Surrogate-model predictions

Formula	Case	Theory	Binding energy evaluated at the conduction band's bottom [eV]
4H-SiC	F_C-Mg_Si complex	surrogate HSE06	2.44